Estimated by a model fitted to DFT

| Formula | Theory | Remark | Interface separation energy [J m-2] |
|---|---|---|---|
| P41212 SiO2(100) on I4/mmm Pr2O2Te(101) | ML-estimated r²SCAN+rVV10 | - | 2.02 |
| TmAu(110)/GdScO<sub>3</sub>(001) | ML-estimated r²SCAN+rVV10 | this method failed a lab check: work of separation | 1.77 |
| Pd<sub>2</sub>Si(11-21)/Th<sub>3</sub>P<sub>4</sub>(110) | ML-estimated r²SCAN+rVV10 | this method failed a lab check: work of separation | 1.85 |
| Ta(110)/RuSe<sub>2</sub>(100) | ML-estimated r²SCAN+rVV10 | this method failed a lab check: work of separation | 3.3 |